According to ML-r2SCAN, TlInF6 (space group P-31c) has an incompressibility of 28.6 GPa.
At the ML-r2SCAN+rVV10 with HSE06 band edges level, Ni3P (110) (I-4)/RuGa2 (010) (Fddd) (remark: this method failed a lab check) shows an n-SBH of 0.82 eV.
According to ML-HSE06, ordered Hg0.5Zn0.5Se(001) (space group P-4m2, tetragonal) (from the bulk band edges) has an IP of 5.59 eV.
According to ML-r2SCAN+U and HSE06, NbCrAlO6 (space group P4_2nm, tetragonal) has an ε(0) of 53.3.
At the ML-r2SCAN level, PaCoNaO4(100) (space group Imma, orthorhombic) shows an IP of 4.12 eV.
At the ML-r2SCAN with HSE06 band edges level, N on O's site in Cd2Si7O16 (space group P-4b2) (in the growth that favours it most) (remark: further charges may be stable) shows a defect formation enthalpy with the Fermi energy at midgap of 2.76 eV.
At the ML-DD-RSH-CAM level, Li substituting for Mg in MgNa2Br4 (space group Cmmm, orthorhombic) (remark: further charges may be stable) shows a (0/1-) CTL above the VBM of 1.96 eV.
At the ML-HSE06 level, Cs2TaSe3 (space group C2/m) shows a predicted energy band gap of 1.80 eV.
At the ML-HSE06 level, Au3Na7Rb2I18 (space group P-1, triclinic) shows a predicted energy band gap of 1.33 eV.
At the ML-r2SCAN+rVV10 level, Hf4Tl2Te5(20-23) (space group P6_3/mmc, hexagonal) shows a WF of 3.87 eV.
According to ML-HSE06, on the structure from r2SCAN+U, CuSm2LaO6 (space group P-1, triclinic) has a high-frequency dielectric constant of 4.75.
According to ML-r2SCAN with HSE06 band edges, C substituting for As in AlAs2 (space group P2_1/c, monoclinic) (remark: further charges may be stable) has a (0/1-) CTL above the VBM of 0.07 eV.
At the ML-r2SCAN+rVV10 level, a-Si14.9Sr14Ca13.6O57.4 (remark: a learned potential made the glass) shows a Young's modulus of 67 GPa.
At the ML-r2SCAN level, GaCu4P10 (space group R3m, rhombohedral) shows an incompressibility of 86 GPa.
At the ML-r2SCAN+rVV10 with HSE06 band edges level, the Pd (001)–B2O3 (01−11) interface shows an n-SBH of 3.62 eV.
According to ML-r2SCAN with HSE06's shift, a-GeSbSeS (atomic ratio Ge:Sb:Se:S = 36:29:28:7) (remark: a learned potential made the glass; this method failed a lab check) has a predicted Tauc band gap of 0.48 eV.
According to ML-GW (G₀W₀@r2SCAN), In2Sn23Hg2 (space group P-1) has a predicted energy band gap of 0.37 eV.
According to ML-r2SCAN, the (110) surface of Lu2Mn3Sb2Se6 (space group P-4) has a surface energy of 0.44 J m⁻².
According to ML-r2SCAN+rVV10, Sn4SbSe3 (space group I4/mmm, tetragonal) has an enthalpy of formation of -0.31 eV per atom.
At the ML-r2SCAN level, the (130) surface of Nb3GaC (space group Cmcm) shows an E_ad of H using r²SCAN of -1.41 eV.
According to ML-r2SCAN+rVV10 with HSE06 band edges, the CoSi2 (111)–ML WSSe (S side down) interface (remark: this method failed a lab check) has an n-SBH of 1.10 eV.
According to ML-r2SCAN, K in Mo at 500 K has an intergranular segregation free energy of -2.30 eV.
At the ML-HSE06 level, Mg substituting for In in AlInAg2Te4 (space group I-4, tetragonal) (remark: further charges may be stable) shows a (0/1-) CTL above the VBM of 0.04 eV.
According to ML-r2SCAN+rVV10 with HSE06 band edges, MnAl (201) (P4/mmm)/CaF2 (111) (Fm-3m) (remark: this method failed a lab check) has an n-SBH of 2.57 eV.